formula  theory  remark  E_c − E_F at the interface [eV]
Ti2Pd/diamond (110) interface  ML-r²SCAN with HSE06 band edges  this method failed a lab check  4.29